| compound | space group | system | method | remark | conduction band minimum below the vacuum level [eV] |
|---|---|---|---|---|---|
| BiYSe$_{3}$(2 1 0) | Pnma | from the bulk band edges | ML-HSE06 | - | 3.99 |
| Sb2S5 | Fdd2 | (100) surface, from the bulk band edges | ML-HSE06 | - | 3.79 |
| FeRbTe$_{2}$(1110) | I$\bar{4}$m2 | from the bulk band edges | ML-HSE06 | - | 3.67 |
| BeTm$_{2}$S$_{4}$(1 0 0) | Pnma | from the bulk band edges | ML-r2SCAN | 4f levels left out | 3.77 |
| Ba$_{2}$SiSe$_{4}$(0 1 0) | P2$_{1}$/m | from the bulk band edges | ML-r²SCAN+rVV10 | - | 3.01 |
| YNbO$_{4}$ (yttrium orthoniobate) | P2/c | (1 1 $\bar{1}$) facet, from the bulk band edges | ML-HSE06 | - | 3.20 |
| Lu$_{7}$NiBr$_{12}$(0001) | R$\bar{3}$ | from the bulk band edges | ML-r²SCAN+rVV10 | - | 3.59 |
| SrRuF₅ | Pbcm, orthorhombic | (010) slab, from the bulk band edges | ML-r2SCAN | - | 4.99 |
| In$_{2}$Zn$_{2}$O$_{5}$(12$\bar{3}$2) | R3m | from the bulk band edges | ML-HSE06 | - | 4.37 |
| MgAu2F8 | P21/c | (011) surface, from the bulk band edges | ML-r2SCAN | - | 7.24 |
| Nd₃NbO₇ | C222₁, orthorhombic | (001) slab, from the bulk band edges | ML-HSE06 | 4f levels left out | 1.41 |
| CuK$_{7}$Si$_{8}$(1 0 0) | Pa$\bar{3}$ | from the bulk band edges | ML-HSE06 | - | 0.75 |